compound, space group, theory, birefringence δ
NaCuWSe3, Cm, ML-HSE06 hybrid DFT, 0.839
orthorhombic Y2MgZn4S8, "Cmmm, orthorhombic", ML-r2SCAN meta-GGA, 0.059
triclinic Bi3NbO7, "P-1, triclinic", ML-HSE06 hybrid DFT, 0.067
rhombohedral Ba3MgO4, "R3c, rhombohedral", "ML-HSE06, on the structure from r2SCAN, of the electrons alone, at long wavelengths", 0.015
Ti3Mn4Pb2O3F18, Pm, ML-r2SCAN meta-GGA, 0.080
monoclinic ScCO3, "P2/c, monoclinic", ML-r2SCAN+U and HSE06, 0.201
orthorhombic U(AsO4)Br, "Cmcm, orthorhombic", ML-HSE06 hybrid DFT, 0.251
rhombohedral In6MoO12, "R-3, rhombohedral", "ML-r2SCAN, of the electrons alone, at long wavelengths", 0.085